Values estimated by a neural network for possibly hypothetical materials

With ML-DFT-r2SCAN, we obtain for tetragonal AuCaNi2 (P4/mmm) a colour CIELAB (L*) of 79.6.
With ML-DFT-r2SCAN, we obtain for tetragonal Co2FeInN (P4/mmm) a colour CIELAB (L*) of 73.9.
Calculations on Hf5ScIn4Rh2 (P-1) with ML-DFT-r2SCAN yield a colour CIELAB (L*) of 78.2.
Calculations on rhombohedral AlAu4Pd2Zn (R-3m) with ML-DFT-r2SCAN yield a colour CIELAB (L*) of 82.1.
Calculations on orthorhombic As4Ba3Pt (Immm) with ML-r2SCAN+rVV10 yield a colour CIELAB (L*) of 66.4.
With ML-DFT-r2SCAN, we obtain for orthorhombic AuFe2InLa3 (Cmmm) a colour CIELAB (L*) of 79.1.
With ML-DFT-r2SCAN, we obtain for tetragonal IrV4 (I4/m) a colour CIELAB (L*) of 81.9.
Calculations on Sr2Zn7 (P-3m1) with ML-DFT-r2SCAN yield a colour CIELAB (L*) of 86.0.
Calculations on Pd6Co2P (P-62m) with ML-DFT-r2SCAN yield a colour CIELAB (L*) of 81.7.
Calculations on monoclinic AgBi5Te11V2Y6 (P2_1/m) with ML-r2SCAN+rVV10 yield a colour CIELAB (L*) of 68.3.
Calculations on La2Pd2Ge (Immm) with ML-DFT-r2SCAN yield a colour CIELAB (L*) of 76.3.
Calculations on tetragonal Nb7Ni2SiTa2 (P4/mmm) with ML-DFT-r2SCAN yield a colour CIELAB (L*) of 82.3.